Estimated by a model fitted to DFT

When the ruthenium aluminide (110)–tantalum(V) nitride (011) interface is calculated with surrogate r²SCAN+rVV10 (remark: this method failed its lab check), the work of separation (WoS) is 2.04 J/m^2.

When a film of cubic Mo3Ge(100) on cubic LaRu2(100) is calculated with surrogate r²SCAN+rVV10, the work of interfacial separation is 4.2 J/m^2.

When a film of monoclinic Ni3Sn4(20-1) on β-ZrMo2O8(20-1) is calculated with surrogate r²SCAN+rVV10 (remark: this method failed a lab check: work of separation), the work of interfacial separation is 0.71 J/m^2.

We ran surrogate r²SCAN+rVV10 on the titanium nitride (001)–titanium monosilicide (110) interface (remark: this method has passed no lab check, and failed one on pairs that react) and found that its work of separation (WoS) is 1.78 J/m^2.

We ran surrogate r²SCAN+rVV10 on a film of L12 trinickel silicide (111) on α-AlAsO4(0001) (remark: this method failed a lab check: work of separation) and found that its work of interfacial separation is 1.03 J/m^2.

We ran surrogate r²SCAN+rVV10 on P-6m2 MoP(10-11) on P4/mmm TiAl(101) and found that its work of interfacial separation is 3.93 J/m^2.

When a film of hexagonal niobium disilicide (10-11) on tetragonal lanthanum oxytelluride (101) is calculated with surrogate r²SCAN+rVV10 (remark: this method failed a lab check: work of separation), the work of interfacial separation is 0.87 J/m^2.

When a film of rhombohedral Ti8C5(01-12) on tetragonal bismuth oxyfluoride (001) is calculated with surrogate r²SCAN+rVV10 (remark: this method failed a lab check: work of separation), the work of interfacial separation is 2.08 J/m^2.

When a film of rock-salt lithium fluoride (100) on orthorhombic silicon diselenide (110) is calculated with surrogate r²SCAN+rVV10, the work of interfacial separation is 0.17 J/m^2.

When Pm-3m FeRh(110) on Fddd TiSi2(010) is calculated with surrogate r²SCAN+rVV10, the work of interfacial separation is 3.29 J/m^2.

When a film of fluorite-type mercuric fluoride (111) on monoclinic bismuth vanadate (010) is calculated with surrogate r²SCAN+rVV10, the work of interfacial separation is 0.71 J/m^2.

When a film of orthorhombic chromium monoboride (021) on titanium dioxide (110) [P42/mnm] is calculated with surrogate r²SCAN+rVV10 (remark: this method failed a lab check: work of separation), the work of interfacial separation is 2.57 J/m^2.

When a film of bcc molybdenum(111) on cubic ScPd3(111) is calculated with surrogate r²SCAN+rVV10, the work of interfacial separation is 3.5 J/m^2.

We ran surrogate r²SCAN+rVV10 on the calcium(111)–tantalum hemicarbide (0001) interface (remark: this method has passed no lab check, and failed one on pairs that react) and found that its work of separation (WoS) is 2.24 J/m^2.

We ran surrogate r²SCAN+rVV10 on a film of cubic ZrMo2(100) on tetragonal niobium arsenide (001) and found that its work of interfacial separation is 4.37 J/m^2.

We ran surrogate r²SCAN+rVV10 on Fm-3m Au(100) on P4/nmm NdSF(001) (remark: this method failed a lab check: work of separation) and found that its work of interfacial separation is 0.96 J/m^2.